Estimates, from a fitted model

Columns: ML-estimated highest zone-center phonon frequency [cm-1]; ML-estimated formation enthalpy [eV/atom]; ML-estimated bulk modulus [GPa]; ML-estimated Debye temperature θ_D [K]
Cs3K2TaF10 540 -3.30 24.2 196
GeO₄Sn 852 -1.96 223 614
Eu₂Pt₂S₇ (Fd3̄m) 360 -1.16 68 241
CuMgO₆Y₂ 656 -2.86 154 501
CGe 772 0.12 198 741
FeGeS₃ 432 -0.53 39.4 277
Cu₃Ga₂Mo₆S₁₈ 492 -0.74 86 342
K₁.₃Cs₀.₇SBr₆ 317 -0.94 14.2 136
LuO₉Rb₃Si₃ 1053 -3.07 63 389
Zn2NiSeO6 844 -1.36 109 406
SeC2 1949 0.52 11.4 174
Rb3AsS3 372 -1.12 16.3 168
Rb3Fe2H9 1750 -0.19 20.8 247
Na0.679Li0.021CuO2 704 -0.98 52 353
CeO₆SbYb₂ 673 -3.22 119 353
CeK₈O₆ 409 -1.92 42.0 322
Ba₂FeS₃ 347 -1.80 46.0 245
AuLiSn₂ 248 -0.32 62 186
K₂P₃ 516 -0.52 20.3 266
CrSi₀.₁Ge₀.₉Te₃ 336 -0.28 34.4 200
Na₂P₂PdSe₇ 490 -0.55 19.1 160
Cu₂O₇Re₂ 864 -1.31 71 276
TmV₂Bi₀.₀₄Fe₀.₉₆O₈ 917 -2.60 107 419
Br₇Ga₃S 411 -1.05 13.2 138
GeZn₂ 188 -0.04 71 321
H₃O₃Sc 3882 -2.08 52 519
CuO₆Ta₂ 901 -2.59 197 435
RbSr2ClO6 950 -1.81 56 310
Ce₁.₀₃Mn₆.₉₇O₁₂ 641 -2.29 170 517
Br₃CoCs 222 -1.31 15.8 130
NdAl3(FeO3)4 779 -2.62 205 642
GeSe₂₀Yb₁₂ 221 -1.79 63 208